Machine-learning estimates, not calculations

carbon (Fd-3m), vacancy-assisted diffusion of substitutional As on C sites, diamond-cubic, +1 charge state
functional: ML-r²SCAN
migration barrier: 9 eV

aluminium nitride (P6_3mc), Pd diffusing interstitially, wurtzite, +2 charge state
functional: estimated r²SCAN
migration barrier: 1.45 eV

monoclinic ZrO2 (P21/c), Ga on Zr's site next to Sb on Zr's site
functional: surrogate HSE
E_bind (energy released on pairing) for neutral pair from neutral constituents: 3.49 eV

bixbyite In2O3 (Ia-3), Be on In's site next to interstitial H
functional: ML-estimated HSE
remark: shallow levels aren't counted
transition level ε(+/0) measured from the VBM: 0.69 eV

sinoite (disilicon dinitride oxide), Sr–B complex (Sr_Si–B_Si)
functional: surrogate HSE
E_bind (energy released on pairing) for neutral pair from neutral constituents: 1.83 eV

hexagonal lanthanum sesquioxide, Na–Mo complex (Na_La–Mo_La)
functional: ML-HSE
remark: shallow levels aren't counted
transition level ε(0/-) measured from the VBM: 2.73 eV

monoclinic HfO2 (P21/c), interstitial Co next to interstitial Li
functional: ML-HSE
remark: shallow levels aren't counted
transition level ε(4+/3+) measured down from the CBM: 4.49 eV

diamond-cubic Ge (Fd-3m), Cd on Ge's site next to Ga on Ge's site
functional: surrogate HSE
remark: shallow levels aren't counted
transition level ε(0/-) measured from the VBM: 0.03 eV

tetragonal germanium(IV) oxide, Sb–Mg complex (Sb_Ge–Mg_Ge)
functional: surrogate HSE
remark: shallow levels aren't counted
transition level ε(+/0) measured down from the CBM: 3.26 eV

zinc monosulfide (F-43m), La diffusing interstitially, zinc-blende, +3 charge state
functional: ML-estimated r²SCAN
migration barrier: 1.38 eV

2H-WSe2 (P63/mmc), Cl on Se's site next to Si on W's site
functional: ML-HSE
E_bind (energy released on pairing) for (Cl_Se–Si_W)^× formed from Cl_Se^• + Si_W′: 0.86 eV

β-trisilicon tetranitride (P6_3/m), Sn–Be complex (Sn_Si–Be_Si)
functional: ML-HSE
remark: shallow levels aren't counted
transition level ε(-/2-) measured down from the CBM: 4.21 eV